Estimated by a model fitted to DFT

Task: estimate the ML-DFT (r2SCAN) result for Ta_{i} migration in orthorhombic disilicon dinitride oxide (q=+3).
Answer: migration barrier 1.28 eV